Estimates from a network trained on simulations for known or invented materials (not first-principles results).

Te₁₄Se₈₆ glass (at.%) was studied in ML-r²SCAN+D3 (remark: a learned potential made the glass), where its estimated electronic band gap ignoring tail states equals 1.4 eV.
Within ML-DFT-r2SCAN, the (102) surface of Sn₄Pd₁₅Mn in P4/mmm is found to have a γ_surf of 1.5 J/m^2.
The (010) surface of cesium chlorostannate (Cs₂SnCl₆) in P2₁/c (from the bulk band edges) was studied in ML-r²SCAN+rVV10, where its ionization potential equals 7.5 eV.
Within ML-r²SCAN+rVV10 with HSE06 band edges, the GeSe monolayer/Cu (100) interface (remark: this method failed a lab check) is found to have a Schottky barrier Φ_n of 0.8 eV.
Nd₂Fe₁₆Si₃SnC in P4̄m2 was studied in ML-DFT-r2SCAN, where its enthalpy of formation equals -0.1 eV/atom.
A lutetium-on-terbium substitution in ZnTbCsSe₃ in Cmcm was studied in ML-r²SCAN+rVV10 with HSE06 band edges (remark: further charges may be stable; 4f levels left out), where its charge-state transition level (-/0) referenced to the VBM equals 3.0 eV.
Within ML-r²SCAN+rVV10, Ag16SiIn15Te24Se8 in P1 is found to have a modulus of rigidity (G) of 12 GPa.
Sr3GaBN4 in P63/m (at 300 K) was studied in ML-DFT-r2SCAN, where its κ_lat without phonon-isotope scattering equals 4 W/mK.